A fitted model's guesses for possibly hypothetical materials (not calculations).

ML-hybrid DFT (HSE06) gives Li replacing Ca in Ca2 O3 Zn1 (space group #36) (remark: further charges may be stable) a transition level ε(0/−) measured from the VBM of 0.75 eV.